{"formula": "W", "sg": "Pm-3n", "case": "dilute Pt solute", "xc": "ML-r2SCAN", "heat of solution from its element [eV]": -0.06}
{"formula": "NaBiCuCl₆", "sg": "C2, monoclinic", "xc": "ML-r2SCAN+U+rVV10", "estimated band gap [eV]": 1.37}
{"formula": "HgCdBr₄", "sg": "R3̄m, rhombohedral", "xc": "ML-HSE06", "estimated band gap [eV]": 3.04}
{"formula": "Zr₃ScFe₆Sn₂", "sg": "Fmmm, orthorhombic", "xc": "ML-r2SCAN", "formation energy [eV per atom]": -0.17}
{"formula": "SrBiTaO6", "sg": "P-31c", "case": "temperature: 300", "xc": "ML-r2SCAN+rVV10", "mean lattice thermal conductivity with one isotope of each element at 300 K by the Boltzmann equation in r2SCAN [W/(m K)]": 4.0}
{"formula": "Nb₃PoSe₂", "sg": "P3̄m1, trigonal", "case": "(0001) face", "xc": "ML-r2SCAN+rVV10", "work function [eV]": 4.32}
{"formula": "cubic HfN (100)/cubic K₂SiF₆ (110) Schottky contact", "xc": "ML-r2SCAN+rVV10 with HSE06 band edges", "remark": "this method failed a lab check", "electron barrier [eV]": 1.60}
{"formula": "lanthanum in ruthenium at 750 K", "xc": "ML-r2SCAN", "free energy of segregation to grain boundaries [eV]": -1.59}